Values estimated by a neural network (not first-principles results)

With ML-r2SCAN, we obtain for Ga₄La₅(113) surface in #10 a work function φ of 3.09 eV.
Calculations on V₉Nb₄(202̄5) surface in #166 with ML-r2SCAN yield a work function φ of 3.87 eV.